At the ML-r2SCAN+rVV10 level, melt-quenched amorphous Mg0.58B0.29N0.13 (2.555 g/cc) (remark: a learned potential made the glass) shows a Young's modulus E of 108 GPa.
According to ML-r²SCAN, a MoSi2 contact on InP(110) has an interfacial energy of 1.83 J/m2.
According to ML-r2SCANh, a neutral Se vacancy in Sc3AsSe3 (space group R3m) (Se-rich) has an E_form of 3.80 eV.
At the ML-r2SCAN, quasi-harmonic to first order level, Sc6Pb5 (space group Ibam) shows a mean linear thermal expansion coefficient at 300 K from r2SCAN of 14.0 10⁻⁶/K.
At the ML-r2SCAN+rVV10 level, Al2BaSe4(212) (space group P4/nbm, #125) shows an ionization potential of 5.81 eV.
At the ML-r2SCAN with HSE06's shift level, melt-quenched amorphous Ti0.69Zn0.24La0.07O1.725 (remark: a learned potential made the glass; this method failed a lab check) shows a predicted Tauc optical gap of 4.09 eV.
At the ML-r²SCAN level, Fe4Sr5Ge (space group P4/mmm, #123) shows a formation energy per atom of 0.14 eV per atom.
According to ML-r2SCAN with HSE06 band edges, a sulfur dopant on a phosphorus site in AgSrP (space group P6_3/mmc, #194) (remark: further charges may be stable) has an E(1+/0) - E_VBM of 0.88 eV.
According to ML-r2SCAN+rVV10 with HSE06 band edges, the α-Al(100)/cubic AlAs(100) interface (remark: this method failed a lab check) has an electron barrier height of 1.05 eV.
According to ML-r²SCAN, AlIrSi (space group F-43m, #216) has an intrinsic resistivity at 300 K of 15.5 μΩ cm.
According to ML-r2SCAN+rVV10, the B2 HoMg(111)/orthorhombic GeSe(100) interface (remark: this method failed a lab check) has an interfacial work of separation of 2.66 J/m2.
At the ML-r2SCAN with hybrid band edges level, the a-Ta0.8Y0.2O2.3/InP interface (remark: a learned potential made the glass; this method failed a lab check) shows a conduction band discontinuity (barrier for electrons) of 2.03 eV.
According to ML-r2SCAN+rVV10 with HSE06 band edges, the bcc Li(111)/cation-ordered rock-salt Li3NbO4(110) interface (remark: this method failed a lab check) has an electron barrier height of 0.54 eV.
According to ML-HSE06, Be on B's site in Mg8B5N10I (space group Imma) (remark: further charges may be stable) has an E(0/1-) - E_VBM of 1.07 eV.
At the ML-r2SCAN+rVV10 level, a Ti3C2Cl2 contact to monolayer MoS2 shows a Wad (unrelaxed) of 0.29 J/m2.
At the ML-r²SCAN level, the (02-21) surface of Be2In2Cu2GeO8 (space group R32) shows an ionization potential of 4.97 eV.
According to ML-HSE06, TiAl2Sr3Se9 (space group P-3, #147) has a predicted E_gap of 0.93 eV.
At the ML-r²SCAN level, an YSi contact on InAlP2(001) shows an interfacial energy of -0.57 J/m2.
According to ML-r²SCAN, La3SbO7(011) (space group Cmcm, #63) (from the bulk band edges) has an ionization potential of 5.87 eV.
At the ML-r²SCAN level, K2HfMgO4 (space group P2/m) shows a hole mass of 2.02 m0.
At the ML-HSE06+SOC level, the AlAs–InAlP (In content 62.5%) heterointerface on a (001) In0.25Al0.75As substrate (remark: this method failed a lab check) shows a band offset VBM(AlAs) − VBM(In0.625Al0.375P) of 0.15 eV.
At the ML-r²SCAN level, In2NiSr (space group Cmcm, #63) shows a predicted E_gap of 0.00 eV.
According to ML-r²SCAN, amorphous Cu45Ge20Te35 (remark: a learned potential made the glass) has a static dielectric constant of 21.6.
According to ML-r²SCAN, WTiTe4(10-1) (space group P2_1/m, #11) has a surface energy σ of 0.09 J/m2.
According to ML-r²SCAN, LaNi4Bi (space group Cmmm) has an intrinsic resistivity at 300 K of 32.6 μΩ cm.
At the ML-HSE06 level, melt-quenched amorphous Ge0.19Te0.19Se0.62 (remark: a learned potential made the glass) shows a predicted band gap (tail states excluded) of 1.99 eV.
At the ML-r2SCAN+rVV10 with HSE06 band edges level, the tetragonal AlInP2(100) [zincblende (110)]/antifluorite Li2O(111) heterojunction shows a band offset VBM(AlInP2) − VBM(Li2O) of 1.23 eV.
According to ML-r2SCAN+rVV10 with HSE06 band edges, an Al(110) contact to monolayer HfSe2 (remark: this method failed a lab check) has an electron barrier height of 0.20 eV.
At the ML-HSE06 level, a vanadium dopant on a lanthanum site in ZnAlLa7Ca2As10 (space group I-42m, #121) (remark: further charges may be stable) shows an E(0/1-) - E_VBM of 0.37 eV.
At the ML-r2SCAN+rVV10 level, bilayer CSiTe (remark: this method failed a lab check) shows a work of adhesion of 0.328 J/m2.
At the ML-HSE06 level, Cs2ZnH4 (space group Pnma) shows an electronic dielectric constant of 2.98.
According to ML-r²SCAN, MoDyO4Cl (space group C2/m, #12) (T/K = 300) has an isotope-pure lattice thermal conductivity (LTC) of 1.91 W/m-K.